Estimated by a model fitted to DFT

compound & space group & case & method & remark & result \\
\hline
monoclinic HfO2 & - & S replacing O next to Ni in an interstitial position (S_O–Ni_i) & ML-estimated DFT-HSE06 & - & binding energy (energy released on pairing) for S_O× + Ni_i•• → (S_O–Ni_i)•• 0.68 eV \\
corundum Al2O3 & - & Mn_i diffusion, neutral & ML-estimated DFT-r2SCAN & - & migration barrier 2.02 eV \\
baddeleyite (ZrO2) & - & vacancy on the O sublattice next to Li in an interstitial position (V_O–Li_i) & ML-estimated DFT-HSE06 & - & binding energy (energy released on pairing) for V_O•• + Li_i• → (V_O–Li_i)••• -0.11 eV \\
4H-SiC & P63mc & Al on Si's site next to Se on Si's site & estimated DFT-HSE06 & shallow levels aren't counted & (+/0) level's depth below the conduction band minimum 0.79 eV \\
wurtzite GaN & P63mc & vacancy of Ga next to interstitial K & ML-DFT-HSE06 & shallow levels aren't counted & (-/2-) level relative to the valence band maximum 1.63 eV \\
ordered Hf0.5Zr0.5O2 & Pc & N replacing O next to P replacing Hf (NO–PHf), modeled as an ordered alloy & surrogate DFT-HSE06 & shallow levels aren't counted & (0/2-) level relative to the valence band maximum 4.59 eV \\
AlN & - & Ge replacing Al next to Cr in an interstitial position (Ge_Al–Cr_i) & ML-predicted DFT-HSE06 & shallow levels aren't counted & (4+/3+) level relative to the valence band maximum 0.05 eV \\